Crystal; Space group; Case; Functional; Result
SiSnO4; Cmmm; (131) surface; ML-RPBE; RPBE-calculated hydrogen adsorption energy ΔE_H* -0.8 eV
Co2N; I41/amd; (001)-oriented surface; ML-r2SCAN; E_ads(F) from r2SCAN -0.3 eV
Zr18B; R-3m; (0001)-oriented surface; an ML model of the study of adsorption in HSE06+D4 (starting from r2SCAN's structures); energy of adsorption of hydrogen from D4-corrected HSE06 -1.4 eV
LuRh2Au; Fm-3m; (110) surface; ML-r2SCAN; CH3 adsorption energy using the regularized-restored SCAN (r²SCAN) functional 0.2 eV
Li4NiCuN2; P-3m1; (0001) surface; ML-r2SCAN; E_ads(H) from r2SCAN -0.3 eV
Y2Zr2N3; C2/m; (31-1)-oriented surface; ML-r2SCAN; E_ads(H) from r2SCAN -1.1 eV
SrAgSi; Immm; (011) surface; ML-r2SCAN; E_ads(H) from r2SCAN -0.5 eV
Th2In; P-3m1; (10-12)-oriented surface; an ML model of the study of adsorption in HSE06 (starting from r2SCAN's structures); O adsorption energy (HSE06) -3.0 eV
Co5Ga2Ge; I4/mmm; (114)-oriented surface; an ML model of the study of adsorption in HSE06 (starting from r2SCAN's structures); F adsorption energy (HSE06) -0.3 eV
FeMn7O12; C2/m; (100)-oriented surface; an ML model of the study of adsorption in HSE06+D4 (starting from r2SCAN's structures); ΔE_ads(OH) at the HSE06-D4 level 0.4 eV
Ti3RuPd4; P4/mmm; (110) surface; an ML model of the study of adsorption in HSE06 (starting from r2SCAN's structures); O adsorption energy (HSE06) -2.0 eV
Nb3Cr2In; Fd-3m; (111)-oriented surface; an ML model of the study of adsorption in HSE06+D4 (starting from r2SCAN+rVV10's structures); energy of adsorption of sulfur from D4-corrected HSE06 -3.7 eV